# ML estimates for real and hypothetical materials

According to ML-r2SCAN+U+rVV10 shifted to the HSE06 gap, FrVCl3 in P63/mmc has a long-wavelength limit of the optical refractive index n∞ of 1.78.
At the ML-r2SCAN meta-GGA level, KRb₂PdF₅ in No. 127 shows a highest zone-center longitudinal optical phonon frequency of 559 cm⁻¹.
According to ML-r2SCAN meta-GGA, CuOs(PO₄)₂ in No. 12 has an electron effective mass for density of states calculations of 6.5 m_0.
At the ML-r2SCAN+rVV10 shifted to the HSE06 gap level, Ca₂SnAu₃Cl₂₀F₁₀ in No. 2 shows an optical anisotropy Δn in the long-wavelength limit of 0.39.
At the ML-HSE06 + SOC level, MgS0.4375Te0.5625/InP0.5625Sb0.4375 on GaSb(001) shows an estimated band gap Eg of MgS₀.₄₃₇₅Te₀.₅₆₂₅ of 2.84 eV.
At the ML-r2SCAN meta-GGA level, CuNa₂TiF₈ in No. 10 shows a largest gap in the vibrational density of states (VDOS) of 28 cm⁻¹.
At the ML-r2SCAN meta-GGA level, YScO₃ in No. 148 shows an αh of 4.2.
At the ML-r2SCAN+rVV10 level, TeS₂ in No. 61 shows a longitudinal wave velocity of 2.77 km/s.
According to ML-r2SCAN meta-GGA, Sr4Ca2Te3I4Br2O9 in P-1 has an IIR of the strongest band of 1965 km/mol.
At the ML-r2SCAN shifted to the HSE06 gap level, Tb2HfO5 in Pnma shows a long-wavelength limit of the optical refractive index n∞ of 1.96.
At the ML-r2SCAN+rVV10 level, the interface between Ce(111) and Pd₂Si(112̄1) (remark: this method failed a lab check) shows a contact angle of 3 deg.
At the ML-r2SCAN+U shifted to the HSE06 gap level, MnSiMoO6 in P42nm shows an optical anisotropy Δn in the long-wavelength limit of 0.137.
According to ML-r2SCAN meta-GGA, SrYMg₄Cu₅ in No. 11 has a 550 nm reflectance of 68.6 %.
According to ML-r2SCAN, of the electrons alone, at long wavelengths, Cs3Y2Bi2PS10 in Pnma has a refractive index n of 2.29.
According to ML-r2SCAN meta-GGA, RuCu₃ in No. 193 has a saturation magnetization of 0.030 T.
At the ML-r2SCAN meta-GGA level, Ca3ZnSi5O14 in P321 shows an energy separation between the two lowest conduction bands of 1.55 eV.
At the ML-r2SCAN+rVV10 level, a film of TaGe₂(0001) on Bi₄Se₃(0001) shows a smallest cross-interface atomic separation of 2.68 Å.
According to ML-r2SCAN+U and HSE06, KAgFeSi₄O₁₀ in No. 2 has an optical reflectivity at photon energies below Eg of 0.0542.
According to ML-r2SCAN meta-GGA, AgMn₂SiF₈ in No. 2 has a valence band DOS mass of 12.3 m_0.
According to ML-r2SCAN with HSE06 band edges, a S vacancy in SrAl₄S₇ in No. 31 (defect formation energy minimized over growth conditions) (remark: further charges may be stable) has a formation energy (charge -1, Fermi level at VBM) of 5.19 eV.
According to ML-r2SCAN+rVV10 with HSE06 band edges, a substitutional Nb impurity at the Hf site in HfS₂ in No. 194 (defect formation energy minimized over growth conditions) (remark: further charges may be stable) has a formation energy (charge 0, Fermi level at VBM) of 0.83 eV.
According to ML-HSE06 hybrid DFT, ZnFeCr4O8 in F-43m has an estimated direct gap Eg^dir of 3.04 eV.
At the ML-r2SCAN meta-GGA level, Sc₅Ca₄Ti in No. 123 shows a 650 nm reflectance of 59.3 %.
According to ML-r2SCAN meta-GGA, Mn₃Zn₃Fe₄Co₃Ge₁₁ in No. 156 has a total magnetic moment per atom of 0.002 μ_B/atom.